| Compound | Symmetry | System | Method | Remark | Result |
|---|---|---|---|---|---|
| BaTe2O7 | P31 | - | ML-r²SCAN | - | enthalpy of formation -1.51 eV per atom |
| nickel monoaluminide (111) grown on silicon triboride (010) | - | - | ML-r2SCAN+rVV10 | this method failed a lab check | W<sub>sep</sub> 3.29 J m-2 |
| junction between ZnCdSe (31.25% Zn) and In<sub>0.0625</sub>Al<sub>0.9375</sub>As<sub>0.5625</sub>Sb<sub>0.4375</sub> (substrate: GaSb(001)) | - | - | ML-HSE06 + spin-orbit coupling | this method failed a lab check | conduction band offset (In<sub>0.0625</sub>Al<sub>0.9375</sub>As<sub>0.5625</sub>Sb<sub>0.4375</sub> relative to Zn<sub>0.3125</sub>Cd<sub>0.6875</sub>Se) 0.80 eV |
| junction between strontium zirconate and silver tantalate (substrate: LaScO<sub>3</sub>(001)) | - | - | an ML model of a dielectric-dependent hybrid + spin-orbit coupling | this method failed a lab check | valence band offset (SrZrO<sub>3</sub> relative to AgTaO<sub>3</sub>) -1.08 eV |
| Fm-3m MgO(100) on Fm-3m Cu(111) | - | - | ML-r2SCAN+rVV10 | this method failed a lab check | W<sub>sep</sub> 0.94 J m-2 |
| KCuNiF<sub>6</sub> | Pnma | (101)-oriented surface | ML-r²SCAN | - | ionization potential (IP) 7.31 eV |
| junction between PbHf<sub>0.25</sub>Ti<sub>0.75</sub>O<sub>3</sub> and La<sub>0.5</sub>Y<sub>0.5</sub>Al<sub>0.25</sub>Sc<sub>0.75</sub>O<sub>3</sub> (substrate: SrHf<sub>0.25</sub>Ti<sub>0.75</sub>O<sub>3</sub>(001)) | - | - | an ML model of a dielectric-dependent hybrid + spin-orbit coupling | this method failed a lab check | valence band offset (PbHf<sub>0.25</sub>Ti<sub>0.75</sub>O<sub>3</sub> relative to La<sub>0.5</sub>Y<sub>0.5</sub>Al<sub>0.25</sub>Sc<sub>0.75</sub>O<sub>3</sub>) 1.06 eV |
| Hf<sub>3</sub>SnO<sub>8</sub> | P-1 | - | ML-r2SCAN+rVV10 | - | direction-averaged coefficient of linear thermal expansion (CLTE) at 300 K 5.6 ×10⁻⁶ K⁻¹ |
| spinel CdSc<sub>2</sub>S<sub>4</sub> | - | neutral point defect V<sub>S</sub>, at the S-rich extreme | ML-r2SCAN+rVV10 | - | defect formation energy 3.44 eV |
| CrW<sub>6</sub>C<sub>3</sub>S<sub>6</sub> | C2/m | - | ML-r²SCAN | - | plasma frequency ω<sub>p</sub> 2.29 eV |
| Sc<sub>13</sub>Mn<sub>14</sub>Al<sub>3</sub>Ir<sub>21</sub>Pt | P6/mmm | (10-11)-oriented surface | ML-r²SCAN | - | surface energy 2.09 J m-2 |
| Rh (elemental rhodium) | - | Pd as a dilute alloying solute | ML-r²SCAN | - | heat of solution ΔH<sub>sol</sub> from the pure element 0.32 eV |
| ZrO<sub>2</sub>Ga<sub>3</sub> | Cmcm | (010)-oriented surface | ML-RPBE | - | E<sub>ads</sub>(O) from RPBE 0.10 eV |
| hafnium ditelluride–single-layer bismuth oxybromide interface | - | - | ML-r2SCAN+rVV10 | - | ideal work of separation (unrelaxed) 0.20 J m-2 |
| CsMo<sub>3</sub>O<sub>8</sub> | P-3m1 | - | ML-r2SCAN+U | - | hole eff. mass 3.23 m0 |
| pentatitanium trisilicide/aluminum nitride (000-1) interface | - | - | ML-r2SCAN with HSE06 band edges | this method failed a lab check | Schottky barrier Φ<sub>n</sub> 2.50 eV |
| ScCd<sub>2</sub>SbSe<sub>2</sub>O<sub>3</sub> | P2<sub>1</sub>/m | - | ML-r2SCAN and r2SCAN+rVV10 | - | optical permittivity ε<sub>opt</sub> 7.05 |
| Mn<sub>3</sub>Zr gate electrode on a-ZrO<sub>2</sub> | - | - | ML-r²SCAN | a learned potential made the glass | work of separation W<sub>sep</sub> without relaxation 3.62 J m-2 |
| Zr<sub>4</sub>FeYSb<sub>2</sub> | I4/mcm | - | ML-r²SCAN | - | plasma frequency ω<sub>p</sub> 2.28 eV |
| Ho<sub>3</sub>TmO<sub>6</sub> | Cmc2<sub>1</sub> | - | ML-r²SCAN | - | static dielectric constant ε<sub>0</sub> 14.7 |
| niobium arsenide (001) on HgCdTe<sub>2</sub>(001) [zincblende (100)] | - | - | ML-r2SCAN+rVV10 with HSE06 band edges | this method failed a lab check | Schottky barrier Φ<sub>n</sub> -0.31 eV |
| Co–Zr–B metallic glass (66 at.% Co, 21 at.% Zr and 13 at.% B) | - | - | ML-r²SCAN | a learned potential made the glass | formation energy per atom -0.10 eV per atom |
| crystalline HfTi gate electrode on a-HfO<sub>2</sub> | - | - | ML-r²SCAN | a learned potential made the glass | work of separation W<sub>sep</sub> without relaxation 4.27 J m-2 |
| Ru (elemental ruthenium) | P6<sub>3</sub>/mmc | Co as a dilute alloying solute | ML-r²SCAN | - | heat of solution ΔH<sub>sol</sub> from the pure element 0.57 eV |
| TaCo<sub>3</sub>Al<sub>2</sub> | P-3m1 | - | ML-GGA-PBEsol | - | enthalpy of formation -0.55 eV per atom |
| junction between InGaAs (50% In) and AlGaAs (25% Al) (substrate: InP(001)) | - | - | ML-HSE06 + spin-orbit coupling | this method failed a lab check | conduction band offset (Al<sub>0.25</sub>Ga<sub>0.75</sub>As relative to In<sub>0.5</sub>Ga<sub>0.5</sub>As) 0.41 eV |
| BaGeO<sub>3</sub> (barium metagermanate) | P2<sub>1</sub>/c | (001)-oriented surface, from the bulk band edges | ML-HSE | - | ionization potential (IP) 6.48 eV |
| crystalline HfNbC<sub>2</sub> gate electrode on a-HfO<sub>2</sub>, with 7 interfacial O atoms per nm² | - | - | ML-r²SCAN | a learned potential made the glass | work of separation W<sub>sep</sub> without relaxation 2.86 J m-2 |
| Ba<sub>6</sub>MnNb<sub>4</sub>O<sub>18</sub> | R-3m | - | ML-r2SCAN+rVV10 | - | bulk modulus K 131 GPa |
| CrTe | P63/mmc | - | ML-r²SCAN | - | direction-averaged coefficient of linear thermal expansion (CLTE) at 300 K 16.5 ×10⁻⁶ K⁻¹ |
| Ga<sub>6</sub>RhCo<sub>2</sub> | P2<sub>1</sub>/c | - | ML-r²SCAN | - | enthalpy of formation -0.25 eV per atom |
| a-Si-Zr-O-N (cation ratio Si:Zr = 85:15, N/(N+O) = 0.87) | - | - | ML-r²SCAN | a learned potential made the glass | ε<sub>s</sub> 10.6 |